Sr9Si14Ge7 (space group P21/m)
functional: ML-r2SCAN meta-GGA
remark: without LO-TO splitting
highest Γ-point phonon frequency: 426 1/cm